compound  method  remark  formation energy [eV per atom]
amorphous Sn53In20Ge17Si10 oxide  ML-r2SCAN+rVV10  a learned potential made the glass  -1.85
a-Co₇₉B₁₄Zn₇  ML-r²SCAN  a learned potential made the glass  0.07
non-crystalline H₄₇S₃₆B₁₇ (mass density 2.258 g cm⁻³)  ML-r2SCAN+rVV10  a learned potential made the glass  -0.19
amorphous Bi31Sb24S45  ML-r2SCAN+rVV10  a learned potential made the glass  -0.18
non-crystalline Sb₅₃N₄₇ (mass density 2.821 g cm⁻³)  ML-r2SCAN+rVV10  a learned potential made the glass  0.26
a-Fe₆₁Cu₃₂Co₇  ML-r²SCAN  a learned potential made the glass  0.15
non-crystalline B₂O₃–SiO₂–TiO₂–Al₂O₃ (26.5 mol% B₂O₃, 40.8 mol% SiO₂, 23.1 mol% TiO₂, 9.5 mol% Al₂O₃)  ML-r2SCAN+rVV10  a learned potential made the glass  -2.87
non-crystalline In₂O₃-TiO₂ (molar ratio 61.3:38.7)  ML-r2SCAN+rVV10  a learned potential made the glass  -2.20
non-crystalline TiO₂–Bi₂O₃–La₂O₃ (78 mol% TiO₂, 18.3 mol% Bi₂O₃, 3.7 mol% La₂O₃)  ML-r2SCAN+rVV10  a learned potential made the glass  -2.84
non-crystalline SiO₂–ZnO–In₂O₃–HfO₂ (35.2 mol% SiO₂, 35.2 mol% ZnO, 13.6 mol% In₂O₃, 15.9 mol% HfO₂)  ML-r2SCAN+rVV10  a learned potential made the glass  -2.46
amorphous Sn78Zn11Mg11 oxide  ML-r2SCAN+rVV10  a learned potential made the glass  -1.83
non-crystalline S₄₃Se₂₅As₂₃Sr₉  ML-r2SCAN+rVV10  a learned potential made the glass  -0.24
non-crystalline HfO₂–Ta₂O₅–SiO₂ (73.8 mol% HfO₂, 19 mol% Ta₂O₅, 7.1 mol% SiO₂)  ML-r2SCAN+rVV10  a learned potential made the glass  -3.44
amorphous Al78B14Ti8 oxide  ML-r2SCAN+rVV10  a learned potential made the glass  -3.12
non-crystalline Nb₂O₅–TiO₂–Ta₂O₅ (58.3 mol% Nb₂O₅, 33.3 mol% TiO₂, 8.3 mol% Ta₂O₅)  ML-r2SCAN+rVV10  a learned potential made the glass  -2.95
amorphous Si48Al42B10 oxynitride with 29% N  ML-r2SCAN+rVV10  a learned potential made the glass  -2.40
non-crystalline Se₈₆Sb₁₀In₄  ML-r2SCAN+rVV10  a learned potential made the glass  -0.01
non-crystalline Ge₆₄Te₂₆Se₁₀  ML-r2SCAN+rVV10  a learned potential made the glass  0.09
amorphous In39Te15S46  ML-r2SCAN+rVV10  a learned potential made the glass  -0.53
amorphous Y43Sc32W14Co11 oxynitride with 25% N  ML-r2SCAN+rVV10  a learned potential made the glass  -2.94
non-crystalline HfO₂–Y₂O₃–ZrO₂ (55.3 mol% HfO₂, 17.6 mol% Y₂O₃, 27.1 mol% ZrO₂)  ML-r2SCAN+rVV10  a learned potential made the glass  -3.77
non-crystalline SiO₂–Al₂O₃–TiO₂–B₂O₃ (41.8 mol% SiO₂, 17.1 mol% Al₂O₃, 31.6 mol% TiO₂, 9.5 mol% B₂O₃)  ML-r2SCAN+rVV10  a learned potential made the glass  -3.02
non-crystalline GeO₂-SnO₂ (molar ratio 68:32)  ML-r2SCAN+rVV10  a learned potential made the glass  -1.67
non-crystalline BaO–Nb₂O₅–TiO₂ (51.6 mol% BaO, 25.8 mol% Nb₂O₅, 22.6 mol% TiO₂)  ML-r2SCAN+rVV10  a learned potential made the glass  -3.18
non-crystalline TeO₂–Bi₂O₃–TiO₂ (72.6 mol% TeO₂, 19 mol% Bi₂O₃, 8.3 mol% TiO₂)  ML-r2SCAN+rVV10  a learned potential made the glass  -1.33
amorphous Zr37Mo36B27 oxide  ML-r2SCAN+rVV10  a learned potential made the glass  -2.82
non-crystalline Nb₂O₅–TiO₂–CaO–BaO (19.8 mol% Nb₂O₅, 38.3 mol% TiO₂, 25.1 mol% CaO, 16.8 mol% BaO)  ML-r2SCAN+rVV10  a learned potential made the glass  -3.21
non-crystalline Zr₀.₅₅Hf₀.₃₂Si₀.₁₃O₀.₈₆N₀.₇₆  ML-r2SCAN+rVV10  a learned potential made the glass  -2.62
non-crystalline Te₃₉Ni₃₇Ge₂₄  ML-r2SCAN+rVV10  a learned potential made the glass  -0.06
amorphous Zn73Ge15Ga12 oxide  ML-r2SCAN+rVV10  a learned potential made the glass  -1.66
amorphous Zr94Si6 oxide  ML-r2SCAN+rVV10  a learned potential made the glass  -3.62
non-crystalline SiO₂-TiO₂ (molar ratio 90:10)  ML-r2SCAN+rVV10  a learned potential made the glass  -3.00